ML-HSE predicts that V_Sc in Sc₃RhO₆ in #148 (remark: further charges may be stable) has a transition level above valence band (0/-1) of 0.92 eV. ML-r2SCAN with HSE06 band edges predicts that the ScSb/CdTe(001) metal-semiconductor junction (remark: this method failed a lab check) has an electron barrier of 0.35 eV. ML-HSE predicts that a neutral O vacancy in K3YSb2O6 in P-3m1 (O-rich) has a formation energy of 4.20 eV. ML-r2SCAN+rVV10 with HSE06 band edges predicts that the Cd(101̄0)–monolayer GaSe interface (remark: this method failed a lab check) has an electron barrier of 0.73 eV. ML-r²SCAN predicts that CaHgGe in I-4 has a bulk modulus of 51.7 GPa. ML-r²SCAN predicts that crystalline TaC/Al₂O₃ (remark: a learned potential made the glass) has a unrelaxed work of separation of 1.45 J/m². ML-r2SCAN+rVV10 gives amorphous Si68Zr21Te11 oxynitride with 24% N (remark: a learned potential made the glass) a Young's modulus of 96 GPa. ML-r2SCAN+U predicts that GaMoO4 in P21/c has a bulk modulus of 231 GPa.